Q: What does ML-HSE06 give for C₃Cs₃KAl₃ (space group P2₁/c)?
A: The refractive index is 2.3.

Task: estimate the ML-HSE06 result for SrFe4O7 (space group P-31m).
Answer: refractive index 2.1